Calculated results with some random noise added

Crystal, Case, Functional, Thermodynamic charge transition level (+1/0) from the valence band [eV]
monoclinic HfO2, single Nb atom replacing Hf and the Zr-on-Hf substitution on neighbouring sites, approximate HSE06, 3.45